crystal & symmetry & theory & result \\
\hline
Nb$_3$Ga on top of AlGaAs$_2$ (110) & - & ML-r²SCAN & interface energy 0.72 J/m² \\
La-Mg-V compound LaMg$_2$V & C2 & ML-r²SCAN & resistivity at 300 K 111 μΩ cm \\